CaAl<sub>4</sub>Se<sub>7</sub>(011) surface in Pmn2<sub>1</sub>
functional: ML-r2SCAN+rVV10
ionization potential: 5.89 eV